# Predictions of a model fitted to DFT for known or invented materials (not calculations)

[ML-r²SCAN+rVV10] orthorhombic AuORb4(010) slab [Cmcm]: surface energy = 0.14 J/m²
[ML-r2SCAN] orthorhombic Al4Pd2ScSr(010) slab [Amm2]: surface energy = 1.25 J/m²